Approximate values: calculated results with some random noise added.

Note that the approximate HSE06 E_bind (energy released on pairing) for Zr_Y^1+ + V_Y^1+ ⇌ (Zr_Y-V_Y)^2+ for Zr_Y-V_Y in cubic Y2O3 (Ia-3, No. 206) (remark: the host may rearrange around Zr_Y–v_Y(+2); the host may rearrange around v_Y(+1)) is 0.0 eV.
For a system consisting of S_C-S_C in 4H-SiC (remark: S_C–S_C(+4) may not be converged), the approximate HSE06 E_bind (energy released on pairing) for EF at the VBM is -1.66 eV.
With the approximate HSE06 + SOC functional, the valence band step from Al0.375Ga0.625As to GaAs for GaAs/Al0.375Ga0.625As on GaAs(001) works out to about 0.14 eV.
Applied to hexagonal potassium arsenide (10-10) deposited on trigonal SrMg2As2(0001), approximate r2SCAN+rVV10 with HSE06 band edges gives the valence band step from SrMg2As2 to K3As as about 0.69 eV.
In the case of Mg replacing Ge or Si at the interface between Ge and the Si(110) substrate (2D concentration of 1.59×10¹⁴ atoms per cm²), the E(impurity in Ge) − E(impurity in Si) from approximate r²SCAN is -1.08 eV.
Result for In0.25Al0.75As0.4375P0.5625/AlAs0.625P0.375 (substrate: GaAs(001)), approximate HSE06 + SOC level, conduction band step from In0.25Al0.75As0.4375P0.5625 to AlAs0.625P0.375: -0.15 eV.
The short answer is that the approximate r2SCAN+rVV10 with HSE06 band edges hole Schottky barrier for the ML gallium telluride/platinum ditelluride interface (remark: this method failed a lab check: a barrier's change between two contacts, against spectra) is 2.10 eV.
Q: What is the approximate HSE06 (0/1−) level's depth below the conduction band minimum for Mg_Al-Zr_Al in wurtzite AlN (P6_3mc, No. 186)? A: 0.88 eV.
The approximate r²SCAN functional places the metastable (3+/2+) level relative to the valence band maximum for In_Ga-Ga_i in wurtzite GaN at about 1.80 eV.
System: Hf_Al-O_N in wurtzite AlN; functional: approximate r²SCAN; (1+/0) level relative to the valence band maximum: about 3.9 eV.
The E_bind (energy released on pairing) for EF at midgap that approximate HSE06 assigns to Ga_As-V_As in cubic GaAs (remark: Ga_As–v_As can rearrange into a lower defect; v_As can rearrange into a lower defect) is about 1.3 eV.
The approximate HSE06 number for the (3+/2+) level's depth below the conduction band minimum of F on O's site next to a vacancy of Al in alpha-Al2O3 (R-3c) (remark: F_O–v_Al(+3) can rearrange into a lower defect; the host may rearrange around F_O–v_Al(+3); the host may rearrange around F_O–v_Al(+2)) is 8.36 eV.
At the approximate r²SCAN level, the segregation energy relative to bulk silicon for the Si0.75Ge0.25/Si(001) heterostructure with an interfacial Ge or Si atom replaced by Se (2D concentration of 1.69×10¹⁴ atoms per cm²) (remark: the alloy is an ordered stand-in) is -0.03 eV.
For a-Ta0.8Zr0.2O2.4 on top of silicon (remark: a learned potential made the glass; this method failed its lab check), the valence-edge offset (barrier for holes) expected from approximate r2SCAN with hybrid band edges is about 4.1 eV.
Approximate r2SCAN+rVV10 with HSE06 band edges conduction band step from ScNiBi to LiZnN for Nowotny–Juza lithium zinc nitride (110) deposited on cubic ScNiBi(110): about 0.5 eV.
With exchange and correlation described by approximate r²SCAN, the (3+/2+) level relative to the valence band maximum for C_O-Zr_Si in α-quartz SiO2 (remark: C_O–Zr_Si(+3) has rearranged away from the named sites; C_O–Zr_Si(+3) may not be converged; C_O–Zr_Si(+2) may not be converged) is 0.14 eV.
Property: (2+/0) level relative to the valence band maximum; system: Ca_Hf-S_O in monoclinic HfO2 (P2_1/c, No. 14); approximate r²SCAN value: 0.92 eV.
The table lists the approximate r2SCAN+rVV10 with HSE06 band edges valence band step from Mo0.5W0.5Te2 to MoSeS for a bilayer with Mo0.5W0.5Te2 on top of molybdenum sulfide selenide (remark: this method failed a lab check: barrier for holes) as about -1.3 eV.
